Estimates, from a fitted model

# ML-estimated formation energy [eV per atom]; ML-estimated melting point [kelvin]; ML-estimated average volume per atom [Å³]; ML-estimated Debye temperature [K]
Al4Pt3 -1.00 1800 15.5 369
BiTi (P63/mmc) -0.37 1400 24 217
Bi0.64Sb0.36 -0.02 650 34 142
BiO3S3Y3 -2.62 1700 18.6 302
Ba10V6O25 -3.09 2000 16.1 326
Ca4NiGe2N6 -0.82 1600 14.3 475
Li2B -0.14 950 14.2 514
Ir3Se2 -0.10 1600 17.1 266